# Output of a DFT surrogate (not calculations)

amorphous P0.4Ta0.3Si0.3O1.951N0.266
functional: ML-r2SCAN+rVV10
remark: a learned potential made the glass
ρ: 4.16 g/cc

amorphous La0.64Si0.2Hf0.16O0.788N0.595
functional: ML-r2SCAN+rVV10
remark: a learned potential made the glass
ρ: 6.33 g/cc

amorphous Si39As44Te17 (at.%)
functional: ML-r2SCAN+rVV10
remark: a learned potential made the glass
ρ: 4.12 g/cc

amorphous As4Te7Se89 (at.%)
functional: ML-r2SCAN+rVV10
remark: a learned potential made the glass
ρ: 4.34 g/cc

amorphous Ga26Ge36Te17S21 (at.%)
functional: ML-r2SCAN+rVV10
remark: a learned potential made the glass
ρ: 4.77 g/cc

amorphous As8Sb92 (at.%)
functional: ML-r2SCAN+rVV10
remark: a learned potential made the glass
ρ: 6.03 g/cc

amorphous Mg33Al25Ta22Zr20 oxide
functional: ML-r2SCAN+rVV10
remark: a learned potential made the glass
ρ: 5.23 g/cc

amorphous Al0.65Y0.28Te0.07O0.849N0.457
functional: ML-r2SCAN+rVV10
remark: a learned potential made the glass
ρ: 4.06 g/cc